{"compound": "ZrNi on silicon(111), with Pd segregation", "method": "ML-r²SCAN with HSE06 band edges", "remark": "this method failed a lab check", "φBn [eV]": 0.42}
{"compound": "Sr₂CoV₃O₁₁", "space_group": "#2", "system": "vanadium antisite on the cobalt site", "method": "ML-r²SCAN with HSE06 band edges", "remark": "further charges may be stable", "donor level (+/0) above Ev [eV]": 2.44}
{"compound": "(112)-oriented MnNbO₄ surface", "space_group": "#119", "system": "from the bulk band edges", "method": "ML-r²SCAN+U", "ionization potential (IP) [eV]": 6.28}
{"compound": "AlAu on amorphous Al2O3 with 4.5 O/nm² between them", "method": "ML-DFT-r2SCAN", "remark": "a learned potential made the glass", "work of separation W_sep without relaxation [J m⁻²]": 3.06}
{"compound": "Na2TlOsBr8", "space_group": "P2/m", "method": "ML-r²SCAN+rVV10", "average electron effective mass [m₀]": 2.8}
{"compound": "interface between Ta₃Mg and a-Al₂O₃", "method": "ML-DFT-r2SCAN", "remark": "a learned potential made the glass", "work of separation W_sep without relaxation [J m⁻²]": 2.03}
{"compound": "(110)-oriented C₁₃H₁₁N surface", "space_group": "#7", "system": "from the bulk band edges", "method": "ML-DFT-r2SCAN", "ionization potential (IP) [eV]": 5.26}
{"compound": "Ba₂Rh₂Sn₃", "space_group": "#12", "method": "ML-DFT-r2SCAN", "E_f [eV/atom]": -0.65}
{"compound": "(110)-oriented TiRe₂In surface", "space_group": "#225", "method": "ML-DFT-r2SCAN", "surface formation energy [J m⁻²]": 1.63}
{"compound": "RbEr₂Ag₃Te₅", "space_group": "#63", "system": "Vac_Te× defect, Te-rich regime", "method": "ML-r²SCAN+rVV10", "E_f [eV]": 2.16}
{"compound": "Li₄Be₄Ge₁₉", "space_group": "#161", "method": "ML-DFT-r2SCAN", "E_f [eV/atom]": -0.07}
{"compound": "NaTa₃O₈", "space_group": "#11", "system": "T/K = 300", "method": "ML-DFT-r2SCAN", "isotopically pure lattice thermal conductivity [W/mK]": 3.15}
{"compound": "(131)-oriented NbSb₃O₇ surface", "space_group": "#63", "method": "ML-r²SCAN+rVV10", "ionization potential (IP) [eV]": 5.67}
{"compound": "CsBeInN2", "space_group": "Cccm", "method": "ML-HSE06+D3", "predicted band gap Eg [eV]": 2.42}
{"compound": "P42/mnm TaO2(100) on P42/mnm TiO2(110)", "method": "ML-r²SCAN+rVV10", "remark": "this method failed a lab check", "interface separation energy [J m⁻²]": 1.52}
{"compound": "scandium antimonide on silicon(110), with Sb segregation", "method": "ML-DFT-r2SCAN", "interfacial energy [J m⁻²]": 0.92}
{"compound": "interface of Sr₀.₅Pb₀.₅TiO₃ with La₀.₅Bi₀.₅ScO₃, strained to KTaO₃ (001)", "method": "an ML model of a dielectric-dependent hybrid + SOC", "remark": "this method failed a lab check", "conduction band discontinuity ΔEc (positive if higher in La₀.₅Bi₀.₅ScO₃) [eV]": 1.09}
{"compound": "PdPt₂Se₄", "space_group": "#227", "method": "ML-DFT-r2SCAN", "G-modulus [GPa]": 27.3}
{"compound": "(001)-oriented TiMoSi surface", "space_group": "#62", "method": "ML-DFT-r2SCAN", "work function Φ [eV]": 4.28}
{"compound": "ML MoSSe (S side down) in contact with gold(110)", "method": "ML-r²SCAN+rVV10 with HSE06 band edges", "remark": "this method failed a lab check", "φBn [eV]": 0.38}
{"compound": "Se₂S", "space_group": "#5", "system": "F_Se defect", "method": "ML-DFT-HSE06", "remark": "further charges may be stable", "donor level (+/0) above Ev [eV]": 0.41}
{"compound": "Ra₂Sn", "space_group": "#51", "system": "Vac_Ra× defect, Ra-rich regime", "method": "ML-DFT-r2SCAN", "E_f [eV]": 1.48}
{"compound": "tetragonal Rb₂HgO₂(001) with a rhombohedral boron subarsenide (101̄1) overlayer, lattice match 2", "method": "ML-r²SCAN+rVV10 with HSE06 band edges", "valence band discontinuity ΔEv (positive if higher in B₆As) [eV]": -1.56}
{"compound": "Rb₂TcI₂Br₄", "space_group": "#12", "method": "ML-r²SCAN+rVV10", "hole effective mass mp* [m₀]": 1.74}
{"compound": "melt-quenched amorphous SiHfOxNy (Si:Hf = 95:5, O:N = 28:72)", "method": "ML-r²SCAN+rVV10", "remark": "a learned potential made the glass", "E_form [eV/atom]": -1.55}
{"compound": "CaGe₃SiO₉", "space_group": "#188", "method": "ML-DFT-r2SCAN", "G-modulus [GPa]": 55}
{"compound": "VTi on amorphous HfO2", "method": "ML-DFT-r2SCAN", "remark": "a learned potential made the glass", "work of separation W_sep without relaxation [J m⁻²]": 4.03}
{"compound": "Fm-3m Li2O(111) on R3m MoS2(0001)", "method": "ML-r²SCAN+rVV10 with HSE06 band edges", "valence band discontinuity ΔEv (positive if higher in Li₂O) [eV]": -0.04}
{"compound": "Ba2YBi2F", "space_group": "P212121", "system": "(110) surface", "method": "ML-r²SCAN+rVV10", "surface formation energy [J m⁻²]": 0.65}
{"compound": "rhombohedral alumina(011̄2) with a hexagonal beryllium oxide (101̄0) overlayer", "method": "ML-r²SCAN+rVV10 with HSE06 band edges", "valence band discontinuity ΔEv (positive if higher in BeO) [eV]": -0.04}
{"compound": "KIn3Te3", "space_group": "Cc", "method": "ML-r²SCAN+rVV10", "isotopically pure average lattice thermal conductivity at 300 K (r2SCAN, BTE) [W/mK]": 0.55}
{"compound": "interface between Co₃Si and a-ZrO₂", "method": "ML-DFT-r2SCAN", "remark": "a learned potential made the glass; this method failed a lab check", "WF_eff [eV]": 4.33}